# Neural-network predictions for materials that may not exist (not first-principles results)

TbKO2 (P63/mmc, #194) was studied in ML-r2SCAN+rVV10, where its crystallographic density D_x equals 6.00 g cm⁻³.
Sr2IrZn (Amm2) was studied in ML-r2SCAN, where its λ × ρ_0 equals 24.4 ×10⁻¹⁶ Ω m².
Ru2PdZn3N18 (P2/c, #13) was studied in ML-r2SCAN, where its average volume per atom equals 13.2 Å³/atom.
Within ML-r2SCAN, IrSr3Ca3Te2 (P-62m, #189) is found to have a reflectivity (550 nm) of 31.3 %.
PtPbI6 (R-3, #148) was studied in ML-r2SCAN+U, where its estimated band-gap energy (incl. SOC) equals 0.88 eV.
Within ML-r2SCAN with HSE06 band edges, scandium on the niobium site in NbScO4 (I41/amd, #141) (under the most favorable growth conditions for the defect) (remark: further charges may be stable) is found to have a formation energy E_f of the defect with charge +2 for a Fermi level at the top of the valence band of 1.02 eV.
InCdAu (Pmm2, #25) was studied in ML-r2SCAN, where its average volume per atom equals 22.4 Å³/atom.
Within ML-r2SCAN, Pd2Be (I4/mmm) is found to have a product of bulk resistivity and mean free path (ρ_0λ) along the optimal axis of 8.7 ×10⁻¹⁶ Ω m².
Within ML-HSE06 with spin–orbit coupling, the aluminum arsenide/In0.625Al0.3125Ga0.0625P interface grown on InP(001) is found to have an estimated E_g(AlAs) of 1.65 eV.
Within ML-r2SCAN, Bi2ThPd9 (P4/mmm, #123) is found to have an ε_2 at 3 eV excluding the intraband (Drude) term of 13.9.
Within ML-r2SCAN, Ti3Zn2Co5Ru4 (R-3m) is found to have a bulk modulus (K) of 192 GPa.
CaSnB2S6 (R-3) was studied in ML-r2SCAN, where its ZPE equals 56.3 meV per atom.